These calculated values have been blurred a little, so none is exact.

The approximate r2SCAN prediction for the energy of segregation per defect of the second variant of the Σ3 twist (110) copper grain boundary with a tight-site vacancy and an impurity S atom occupying interstice 3 is -0.8 eV.
For Pnma SrRuO3(100) on R3c BiFeO3(11-20) (remark: this method failed a lab check: a barrier's change between two metals on one substrate), the Φ_Bn at the approximate r²SCAN+rVV10 with HSE06 band edges level of theory is 1.41 eV.
Property: impurity energy at the interface relative to the Ge interior; system: an interstitial sodium impurity at the film-substrate interface of GaAs on Ge(110) (impurity sheet density 1.46×10¹⁴ cm⁻²); approximate HSE06 value: about -0.13 eV.
According to approximate PBE0, the trap level E_t − E_v (0/−2) for the Ge_La-Hf_La complex in hexagonal La₂O₃ (P-3m1) (remark: the host may rearrange around Ge_La–Hf_La(0); the host may rearrange around Ge_La–Hf_La(-2)) equals 4.8 eV.
